Estimates, from a fitted model

For each compound: ML-estimated fundamental band gap [eV]; ML-estimated heat of formation [eV/atom]
SrSn(LaO3)2 is 4.44 -3.2
SrAsHO4 is 5.18 -2.1
Al0.98In0.02TaO4 is 5.10 -3.2
BaNa6ZnCl10 is 6.31 -2.1
Zn0.7Mg0.3Te is 2.53 -0.73
BaMgZnN2 (P-3m1) is 2.03 -0.65
CsSe is 2.04 -1.1
Lu1.5Dy0.5Cu2O5 is 2.15 -2.5